Neural-network predictions

With ML-r2SCAN+rVV10, we obtain for MnAl (201)/MoSe2 (0001) (remark: this method failed a lab check) a W_sep of 0.80 J m⁻².

With ML-r2SCAN+rVV10, we obtain for Ia-3 Sc2O3(100) on P41212 SiO2(001) (remark: this method failed a lab check) a W_sep of 2.48 J m⁻².

Calculations on I4/mcm Hf2Si(211) on F-43m AlP(110), fit 3 with ML-r2SCAN+rVV10 (remark: this method failed a lab check) yield a W_sep of 2.23 J m⁻².

With ML-r2SCAN+rVV10, we obtain for Fm-3m ZrN(100) on I-42d AgInS2(101) (remark: this method failed a lab check) a W_sep of 1.44 J m⁻².

With ML-r2SCAN+rVV10, we obtain for IrO2 (100)/ferroelectric orthorhombic HfO2 (110) (remark: this method failed a lab check) a W_sep of 2.30 J m⁻².

Calculations on P-3m1 ZrTe2(0001) on P-3m1 Ge2As2Te5(0001) with ML-r2SCAN+rVV10 (remark: this method failed a lab check) yield a W_sep of 0.30 J m⁻².

Calculations on CaMg2Sb2 (0001)/cubic HfO2 (110) with ML-r2SCAN+rVV10 (remark: this method failed a lab check) yield a W_sep of 1.31 J m⁻².

With ML-r2SCAN+rVV10, we obtain for VN (100)/trigonal SiO2 (10-10) (remark: this method failed a lab check) a W_sep of 2.26 J m⁻².

With ML-r2SCAN+rVV10, we obtain for FeSn (10-10)/AlF3 (10-14) (remark: this method failed a lab check) a W_sep of 0.52 J m⁻².

With ML-r2SCAN+rVV10, we obtain for AuZn (110)/HfS2 (0001) (remark: this method failed a lab check) a W_sep of 0.47 J m⁻².

Calculations on CaCrO4 (100)/Si (110), coincidence cell 2 with ML-r2SCAN+rVV10 (remark: this method failed a lab check) yield a W_sep of 1.54 J m⁻².

Calculations on P63/mmc Mg(0001) on Cmc21 BaZnF4(010) with ML-r2SCAN+rVV10 (remark: this method failed a lab check) yield a W_sep of 0.39 J m⁻².

Calculations on Fm-3m CdO(100) on Pnma NdBO3(100) with ML-r2SCAN+rVV10 (remark: this method failed a lab check) yield a W_sep of 1.07 J m⁻².

With ML-r2SCAN+rVV10, we obtain for P4132 Ta3Al2C(100) on Pm-3m MgAg(110) (remark: this method failed a lab check) a W_sep of 2.55 J m⁻².

Calculations on I-42d CuInSe2(101) on I41/a ZrGeO4(112), fit 2 with ML-r2SCAN+rVV10 (remark: this method failed a lab check) yield a W_sep of 0.95 J m⁻².

With ML-r2SCAN+rVV10, we obtain for AlGaAs2 (100) [zincblende (110)]/TmIn3 (111) (remark: this method failed a lab check) a W_sep of 1.23 J m⁻².

With ML-r2SCAN+rVV10, we obtain for Fm-3m Cu(110) on I41/a CaMoO4(112) (remark: this method failed a lab check) a W_sep of 0.88 J m⁻².

Calculations on K2SnCl6 (110)/Ge3N4 (10-10) with ML-r2SCAN+rVV10 (remark: this method failed a lab check) yield a W_sep of 0.66 J m⁻².

Calculations on TiC (100)/Al4C3 (0001) with ML-r2SCAN+rVV10 (remark: this method failed a lab check) yield a W_sep of 1.60 J m⁻².

Calculations on Fd-3m LuRh2(110) on I4/mmm Pt2Si(101) with ML-r2SCAN+rVV10 (remark: this method failed a lab check) yield a W_sep of 3.49 J m⁻².

Calculations on CaGeN2 (001)/SiO2 (001) [P41212] with ML-r2SCAN+rVV10 (remark: this method failed a lab check) yield a W_sep of 3.07 J m⁻².

Calculations on As2Se3 (010)/trigonal SiO2 (01-11) with ML-r2SCAN+rVV10 (remark: this method failed a lab check) yield a W_sep of 0.47 J m⁻².

With ML-r2SCAN+rVV10, we obtain for VB2 (10-12)/CaTl (100) [Pm-3m], coincidence cell 2 (remark: this method failed a lab check) a W_sep of 2.60 J m⁻².

Calculations on Ru2Si (001)/CaGeN2 (001), coincidence cell 2 with ML-r2SCAN+rVV10 (remark: this method failed a lab check) yield a W_sep of 2.91 J m⁻².

With ML-r2SCAN+rVV10, we obtain for hexagonal CdS (10-10)/ZrSiO4 (110) (remark: this method failed a lab check) a W_sep of 0.45 J m⁻².

Calculations on Al (111)/NbB2 (10-11) with ML-r2SCAN+rVV10 (remark: this method failed a lab check) yield a W_sep of 2.38 J m⁻².

With ML-r2SCAN+rVV10, we obtain for MnPt (110)/Ag3PS4 (010) (remark: this method failed a lab check) a W_sep of 1.74 J m⁻².

With ML-r2SCAN+rVV10, we obtain for FePt (100)/ZnSe (110) (remark: this method failed a lab check) a W_sep of 1.69 J m⁻².

Calculations on YB6 (111)/TiO2 (101) [P42/mnm] with ML-r2SCAN+rVV10 (remark: this method failed a lab check) yield a W_sep of 1.48 J m⁻².

With ML-r2SCAN+rVV10, we obtain for BaTiSi3O9 (0001)/CuFeO2 (01-12) (remark: this method failed a lab check) a W_sep of 1.51 J m⁻².

Calculations on Ca3AsN (001)/SrTiO3 (110) with ML-r2SCAN+rVV10 (remark: this method failed a lab check) yield a W_sep of 0.96 J m⁻².

With ML-r2SCAN+rVV10, we obtain for Ba2BiSbO6 (11-20)/rhombohedral GeTe (11-20) (remark: this method failed a lab check) a W_sep of 0.77 J m⁻².